Estimated by a model fitted to DFT

{"compound": "Fd-3m LaRh2(110) on Cmcm CaPtO3(110)", "method": "ML-estimated r²SCAN+rVV10", "remark": "this method failed a lab check: work of separation", "work of separation [J/m²]": 4.33}
{"compound": "Pt2Si3(10-10) (P63/mmc)/Ag2F(01-11) (P-3m1)", "method": "ML-estimated r²SCAN+rVV10", "work of separation [J/m²]": 1.86}
{"compound": "LiCoO2(10-14) (R-3m)/Cu3VSe4(100) (P-43m)", "method": "ML-estimated r²SCAN+rVV10", "work of separation [J/m²]": 0.84}
{"compound": "P6/mmm NdGa2(10-11) on P4/nmm AgLaOS(102)", "method": "ML-estimated r²SCAN+rVV10", "remark": "this method failed a lab check: work of separation", "work of separation [J/m²]": 1.51}
{"compound": "InTaO4(−111) covered by Ti(0001)", "method": "ML-estimated r²SCAN+rVV10", "remark": "this method failed a lab check: a work of adhesion's change between two substrates", "work of separation [J/m²]": 3.61}
{"compound": "W(110) (Im-3m)/Cu3Sn(021) (Pmmn)", "method": "ML-estimated r²SCAN+rVV10", "work of separation [J/m²]": 3.49}
{"compound": "C2/c YNbO4(22-1) on Pmn21 Ag3AsS4(010)", "method": "ML-estimated r²SCAN+rVV10", "work of separation [J/m²]": 0.72}
{"compound": "Ta3B2(110) (P4/mbm)/YCu5(11-21) (P6/mmm)", "method": "ML-estimated r²SCAN+rVV10", "work of separation [J/m²]": 3.77}